Task: estimate the ML-r2SCAN+D3 result for a-As71S21Se8 (remark: a learned potential made the glass).
Answer: predicted gap without tail states 1.50 eV